Estimates from a network trained on simulations for materials that may not exist

[ML-r²SCAN] Ca1 Fe2 Ge2 N1 Sc6 (I4/mmm, tetragonal): lowest plasmon frequency = 14.4 eV
[ML-r²SCAN] Ag1 Fe3 Pt5 Sc4 (P-3m1, trigonal): lowest plasmon frequency = 12.2 eV
[ML-r²SCAN] Co3 Ti2 Zn1 (P4/mmm, tetragonal): lowest plasmon frequency = 15.1 eV
[ML-r²SCAN] Dy1 Ir1 Pd1 Sn2 (P21/m, monoclinic): lowest plasmon frequency = 14.4 eV
[ML-r²SCAN] Nb1 Re4 (P-421c, tetragonal): lowest plasmon frequency = 17.6 eV
[ML-r²SCAN] Ti3Au (Pm-3n): lowest plasmon frequency = 14.2 eV
[ML-r²SCAN] GaSn4 (I4/mmm): lowest plasmon frequency = 13.3 eV
[ML-r²SCAN] Ca5Al2As (Pbam): lowest plasmon frequency = 11.6 eV
[ML-r²SCAN] Ni1 V6 Zn9 (I4/mmm, tetragonal): lowest plasmon frequency = 15.1 eV
[ML-r²SCAN] Gd4Ir2Si3Ge2 (C2/m): lowest plasmon frequency = 16.4 eV
[ML-r²SCAN] Fe1 Pd1 Sb1 Ta1 (F-43m, cubic): lowest plasmon frequency = 18.0 eV
[ML-r²SCAN] F9 Hg3 Rb1 (P6/mmm, hexagonal): lowest plasmon frequency = 1.6 eV